Estimates, from a fitted model

ML-estimated shear modulus G [GPa]:
Au$_{3}$Ca is 29
Cs$_{2}$V$_{2}$ZnH$_{2}$O$_{6}$ is 21
SiC1.017B0.0135Te0.0015 is 180
HfP is 80
AlBi3S2O12 is 37
Ge$_{0.9975}$Al$_{0.0025}$ is 49
GeB$_{2}$Ru$_{5}$ is 110
Tm$_{2}$Ni$_{0.9114}$Nb$_{0.0186}$Si$_{2.93}$ (space group P6/mmm) is 69
Ba$_{3}$TiSi$_{3}$O$_{11}$ is 43
Ba$_{0.999}$Nd$_{0.001}$F$_{2.001}$ is 25
Li$_{4}$GeO$_{3}$ is 40
Au$_{2}$PbGa$_{2}$O$_{7}$ is 31
ZrC0.0797N0.9163 is 160
Na6GdB3S9 is 14
EuSi$_{1.99}$Ge$_{0.01}$ is 42
AlGeMo (space group Cmcm) is 100